ML-r²SCAN predicts that dilute-limit Rh incorporation in V (No. 229) has a heat of solution from its element of -1.70 eV.

ML-HSE predicts that amorphous Ga12Ge10Te49S29 (remark: a learned potential made the glass) has a predicted gap without tail states of 1.50 eV.

ML-r²SCAN gives a film of TcBe on amorphous ZrO2 (remark: a learned potential made the glass) a unrelaxed work of separation of 3.07 J/m².

ML-r²SCAN+rVV10 gives Ti5Li2B12 (No. 166) a shear modulus of 103 GPa.

ML-r²SCAN+rVV10 gives Zn26.4Si17.6O44.8N11.2 glass (remark: a learned potential made the glass) a density of 4.08 g/cm³.

ML-r²SCAN+rVV10 with HSE06 band edges predicts that the interface between Rh(001) and diamond-type C(001) has an electron barrier of 4.46 eV.

ML-HSE predicts that a (210) slab of RhNiSr2O6 (No. 87) (from the bulk band edges) has an ionization potential of 6.64 eV.

ML-r²SCAN+rVV10 gives LiZnTaO3 (Cm) a predicted band gap of 0.34 eV.

ML-r²SCAN predicts that Rh2BaB2 (No. 14) has a plasma frequency of 2.07 eV.

ML-r²SCAN predicts that ScK3O3 (No. 148) has a predicted band gap of 3.00 eV.

ML-r²SCAN with hybrid band edges predicts that the amorphous HfxTi1−xO2 (x = 0.6)/GaN heterojunction (remark: a learned potential made the glass; this method failed a lab check) has an electron barrier of 1.13 eV.

ML-r²SCAN+rVV10 predicts that RbTbO2 (R-3m) (remark: without LO-TO splitting) has a top optical phonon of 478 cm⁻¹.

an ML model of a learned potential predicts that magnesium aluminum silicon oxide glass (Mg0.67Al0.24Si0.09O1.21) has a density of 2.88 g/cm³.

ML-r²SCAN predicts that amorphous SiO2/HfO2 with a mixed-oxide dipole layer (75% Ta, 25% W) (remark: a learned potential made the glass; this method failed a lab check; the HfO2 is largely crystalline) has a threshold shift of -0.226 V.

ML-r²SCAN+U predicts that WMgO3 (No. 15) (remark: without LO-TO splitting) has a top optical phonon of 768 cm⁻¹.

ML-GGA-PBEsol predicts that Th4N3F (No. 221) has a resistivity at 300 K of 18.7 μΩ cm.

ML-r²SCAN, quasi-harmonic to first order predicts that In4V4Ti3NdN12 (No. 6) has a mean linear thermal expansion at 300 K by r2SCAN of 8.9 10⁻⁶/K.

ML-HSE gives a (001) slab of NiSeO4 (No. 63) (from the bulk band edges) an ionization potential of 7.69 eV.

ML-GW (G₀W₀@HSE06) predicts that SnGaZnSb3 (No. 44) has a predicted band gap of 0.37 eV.

ML-r²SCAN gives CoNiB (Pnma) a predicted band gap of 0.00 eV.

ML-RPBE predicts that a (011) slab of LaBC (No. 19) has an adsorption energy of OH by RPBE of -1.94 eV.

ML-r²SCAN+rVV10 predicts that BeRb2Po2 (No. 72) has an energy of formation of -0.79 eV per atom.

ML-r²SCAN+rVV10 with HSE06 band edges predicts that the interface between CuAu(101) and LaPO4(010) has an electron barrier of 3.97 eV.

ML-r²SCAN with HSE06 band edges predicts that P incorporated on the Si sublattice in SiO2 (No. 141) (remark: further charges may be stable) has a transition level above valence band (+1/0) of 6.09 eV.